crystal; method; remark; result
I4/mmm Ba2SnO4(001) on R-3m YOF(0001); ML-r2SCAN+rVV10 with HSE06 band edges; -; E_v(Ba2SnO4) - E_v(YOF) 2.3 eV
cubic BP (110)/trigonal BaMg2P2 (0001); ML-r2SCAN+rVV10 with HSE06 band edges; -; E_v(BP) - E_v(BaMg2P2) -0.3 eV
orthorhombic BaBr2 (100)/orthorhombic SnS (100); ML-r2SCAN+rVV10 with HSE06 band edges; -; E_v(BaBr2) - E_v(SnS) -2.8 eV
antifluorite Li2O (111)/orthorhombic HfGeTe4 (010); ML-r2SCAN+rVV10 with HSE06 band edges; -; E_v(Li2O) - E_v(HfGeTe4) -1.0 eV
tetragonal BaWO4 (001)/monoclinic MnPS3 (001); ML-r2SCAN+rVV10 with HSE06 band edges; -; E_v(BaWO4) - E_v(MnPS3) -1.2 eV
trigonal Ge2Sb2Te5 (0001)/tetragonal LaOF (101); ML-r2SCAN+rVV10 with HSE06 band edges; -; E_v(Ge2Sb2Te5) - E_v(LaOF) 2.2 eV
cubic ScF3 (110)/orthorhombic GeSe (100); ML-r2SCAN+rVV10 with HSE06 band edges; -; E_v(ScF3) - E_v(GeSe) -6.6 eV
trigonal Er2O2Se (0001)/tetragonal CdSnAs2 (110); ML-r2SCAN+rVV10 with HSE06 band edges; 4f levels left out; E_v(Er2O2Se) - E_v(CdSnAs2) -0.4 eV